Machine-learning estimates, not calculations

Formula; Method; Remark; Result
orthorhombic VB(111) on a cubic Yb(111) substrate; estimated r2SCAN+rVV10; -; work per unit area to separate the interface into two free surfaces 2.6 J/m²
Pb(111) in contact with InTaO4(−111) (wolframite structure); estimated r2SCAN+rVV10; this method failed a lab check: a work of adhesion's change between two substrates; reversible work per unit area to separate the interface into two free surfaces 0.56 J/m²
tetragonal Pd4Se(100) on an orthorhombic ScGe2(001) substrate; estimated r2SCAN+rVV10; -; work per unit area to separate the interface into two free surfaces 3.61 J/m²
α-Ti3SiC2(10-12) on a tetragonal TiAl(001) substrate; estimated r2SCAN+rVV10; -; work per unit area to separate the interface into two free surfaces 4.19 J/m²